Estimates, from a fitted model

Columns: ML-estimated surface electron affinity [electron volts]; ML-estimated average volume per atom [Å³]
N0.2K0.8O1.87 | 1.36 15.67
Na2Sn3Sb2Se7 | 3.88 27.8